Compound & Symmetry & System & Method & Remark & (+/0) CTL above the VBM [eV] \\
\hline
triclinic Cu$_{2}$WO$_{4}$ & #2 & S-for-O substitution (S$_\text{O}$) & ML-r²SCAN with HSE06 band edges & further charges may be stable & 0.3 \\
WONI & Pnma & interstitial W & ML-DD-RSH-CAM & further charges may be stable & 1.2 \\
cubic Sr$_{3}$Al$_{2}$Si$_{3}$O$_{12}$ & #230 & Cr-for-Al substitution (Cr$_\text{Al}$) & ML-r²SCAN with HSE06 band edges & further charges may be stable & 1.6 \\
tetragonal ZnCN$_{2}$ & #122 & Tm-for-Zn substitution (Tm$_\text{Zn}$) & ML-DD-RSH-CAM & further charges may be stable; 4f levels left out & 4.7 \\
tetragonal AuInSiS$_{4}$ & #82 & Ni-for-Au substitution (Ni$_\text{Au}$) & ML-r²SCAN with HSE06 band edges & further charges may be stable & 0.9 \\
hexagonal BaGeTeO$_{6}$ & #188 & Cl-for-O substitution (Cl$_\text{O}$) & ML-DFT-HSE06 & further charges may be stable & 3.8 \\
K2AgSbS4 & Pnn2 & Ca on Ag's site & ML-r²SCAN+rVV10 with HSE06 band edges & further charges may be stable & 1.6 \\
rhombohedral Zn$_{3}$In$_{2}$O$_{6}$ & #146 & O antisite on the Zn site (O$_\text{Zn}$) & ML-DD-RSH-CAM & further charges may be stable & 2.0 \\
triclinic InAl$_{7}$O$_{12}$ & #2 & Cl-for-O substitution (Cl$_\text{O}$) & ML-DFT-HSE06 & further charges may be stable & 5.3 \\
tetragonal AgAl$_{3}$As$_{2}$S$_{2}$ & #115 & S antisite on the As site (S$_\text{As}$) & ML-r²SCAN with HSE06 band edges & further charges may be stable & 2.2 \\
cubic SrAl$_{2}$O$_{4}$ & #227 & O vacancy (V$_\text{O}$) & ML-DD-RSH-CAM & further charges may be stable & 5.1 \\
BaGeSiS4 & P21/m & As on Ge's site & ML-r²SCAN+rVV10 with HSE06 band edges & further charges may be stable & 1.9 \\
orthorhombic Ca$_{2}$SbO$_{2}$(RhO$_{4}$) & #36 & Rh vacancy (V$_\text{Rh}$) & ML-r²SCAN with HSE06 band edges & further charges may be stable & 0.4 \\
Cs6TlGaSb4 & Cm & Nb on Sb's site & ML-DFT-HSE06 & further charges may be stable & 0.5 \\
rhombohedral NaSmSe$_{2}$ & #166 & Hg-for-Na substitution (Hg$_\text{Na}$) & ML-r²SCAN+rVV10 with HSE06 band edges & further charges may be stable; 4f levels left out & 1.7 \\
monoclinic LaTa$_{2}$NbN$_{6}$ & #14 & interstitial H (H$_\text{i}$) & ML-r²SCAN with HSE06 band edges & further charges may be stable & 1.7 \\